Neural-network predictions for possibly hypothetical materials:

When the Zr₃Ga₂/AlGaN₂(101̄0) interface is calculated with ML-r2SCAN with HSE06 band edges (remark: this method failed a lab check), the hole Schottky barrier is 2.64 eV.
We ran ML-r2SCAN with HSE06 band edges on the NbIr/GaN(0001) interface (remark: this method failed a lab check) and found that its hole Schottky barrier is 2.27 eV.
When the ScPd₂Ga/β-Ga₂O₃(2̄01) interface is calculated with ML-r2SCAN with HSE06 band edges (remark: this method failed a lab check), the hole Schottky barrier is 4.38 eV.
We ran ML-r2SCAN with HSE06 band edges on Ga on 3C-SiC(110) (remark: this method failed a lab check) and found that its hole Schottky barrier is 1.49 eV.
We ran ML-r2SCAN with HSE06 band edges on the Sc₅Si₃/Si(110) interface, with interfacial Sc (remark: this method failed a lab check) and found that its hole Schottky barrier is 0.89 eV.
We ran ML-r2SCAN with HSE06 band edges on the YIr/AlN(101̄0) interface (remark: this method failed a lab check) and found that its hole Schottky barrier is 2.98 eV.
When Ti2N on AlGaSb2(001) is calculated with ML-r2SCAN with HSE06 band edges (remark: this method failed a lab check), the hole Schottky barrier is 0.32 eV.
When the Ni₂In₃/Ga₂AsP(001) interface is calculated with ML-r2SCAN with HSE06 band edges (remark: this method failed a lab check), the hole Schottky barrier is 0.65 eV.
When the Hf₂Pd/CdZnTe₂(110) interface is calculated with ML-r2SCAN with HSE06 band edges (remark: this method failed a lab check), the hole Schottky barrier is 1.09 eV.
When the MgAg/4H-SiC(0001̄) interface is calculated with ML-r2SCAN with HSE06 band edges (remark: this method failed a lab check), the hole Schottky barrier is 0.91 eV.
When the Zr₂Ni/SiGe(001) interface is calculated with ML-r2SCAN with HSE06 band edges (remark: this method failed a lab check), the hole Schottky barrier is 0.53 eV.
When the NiSi/4H-SiC(0001̄) interface is calculated with ML-r2SCAN with HSE06 band edges (remark: this method failed a lab check), the hole Schottky barrier is 1.43 eV.
When the PtSn/CdZnTe₂(110) interface is calculated with ML-r2SCAN with HSE06 band edges (remark: this method failed a lab check), the hole Schottky barrier is 0.76 eV.
We ran ML-r2SCAN with HSE06 band edges on V3Pt on AlP(001) (remark: this method failed a lab check) and found that its hole Schottky barrier is 1.58 eV.
When the WN/AlGaAs₂(110) interface is calculated with ML-r2SCAN with HSE06 band edges (remark: this method failed a lab check), the hole Schottky barrier is 0.91 eV.
We ran ML-r2SCAN with HSE06 band edges on RhPb2 on Ga2AsSb(110) (remark: this method failed a lab check) and found that its hole Schottky barrier is 0.17 eV.